Rough figures, taken from calculations and perturbed at random

Compound	Case	Method	Remark	Result
α-Al2O3	H atom at an interstitial site beside Si substituting for Al	approximate HSE06	Si_Al–H_i(-2) has rearranged away from the named sites	pair binding energy (Si_Al(-1) + H_i(-1) → Si_Al–H_i(-2)) 1.37 eV
diamond-cubic Ge	B_Ge substitution beside As substituting for Ge	approximate HSE06	-	binding energy (positive if they attract) (Fermi level at the valence band's top) 0.08 eV